Estimated by a model fitted to DFT

With ML-estimated r2SCAN+rVV10, we obtain for a Tm(10-10)/IrGe(011) stack a work of interfacial separation of 4.32 J/m^2. With ML-estimated r2SCAN+rVV10, we obtain for Pm-3m SrHg(111) on P63/mmc Ti2GaC(0001) a work of interfacial separation of 2.25 J/m^2. Calculations on a TiTe2(0001)/tetragonal YSi2(001) stack with ML-estimated r2SCAN+rVV10 yield a work of interfacial separation of 0.45 J/m^2. Calculations on a Nb2B3(010)/W5Si3(100) stack with ML-estimated r2SCAN+rVV10 yield a work of interfacial separation of 2.92 J/m^2.